# Neural-network predictions for real and hypothetical materials (not first-principles results)

ML-r2SCAN+U, with HSE06's ε∞ predicts that monoclinic Cd2CaSb2O8 (C2/c) has an ε(0) of 11.

ML-r2SCAN+rVV10 predicts that amorphous Si84Zr16 oxynitride with 80% N (remark: a learned potential made the glass) has a gravimetric density of 3.4 g/cm³.

ML-r2SCAN+rVV10 gives a-Nb17Sb83 (remark: a learned potential made the glass) a formation energy of 0.1 eV per atom.

an ML model of a learned potential gives a-Si17As8Te51Se24 a specific mass of 4.5 g/cm³.

ML-PBEsol predicts that orthorhombic FePd5 (Cmmm) has a ρ(300 K) of 5 μΩ-cm.

ML-r2SCAN predicts that Ba5YAl2O8F3 (Cm) (remark: without LO-TO splitting) has a top zone-centre optical mode of 794 cm^-1.

ML-r2SCAN predicts that Co at infinite dilution in tetragonal Sn (I4_1/amd) has an enthalpy of dissolution of the solute from its elemental form of 1.3 eV.

ML-r2SCAN predicts that cubic V4BS8 (F-43m) has a formation energy from the elements of -1.0 eV per atom.